## (010) AmB4O7 surface (Pmn2_1), from the bulk band edges
ML-r2SCAN results
ionization energy: 3.44 eV

## (001) LaNiGa2 surface (C2/m)
ML-RPBE results
adsorption energy of S by RPBE: -2.23 eV